Machine-learning estimates, not calculations

Crystal & Space group & Case & Method & Result \\
\hline
ordered Hf0.5Zr0.5O2 & #7 & silicon-hydrogen pair (Si_O–H_i), alloy in an ordered configuration & ML-HSE06 & binding energy (positive if they attract) (Si_O(0) + H_i(+1) → Si_O–H_i(+1)) 1.03 eV \\
alpha-Al2O3 & R-3c & Sb on Al's site next to interstitial Mn & ML-predicted HSE06 & binding energy (positive if they attract) (Fermi level at mid-gap) -0.14 eV \\
MgO & Fm-3m & F on O's site next to Y on Mg's site & ML-HSE06 & binding energy (positive if they attract) (F_O(+1) + Y_Mg(0) + e⁻ → F_O–Y_Mg(0)) 0.78 eV \\
4H-SiC & - & sulfur-lithium pair (S_C–Li_i) & ML-HSE06 & binding energy (positive if they attract) (between neutral defects) 1.13 eV \\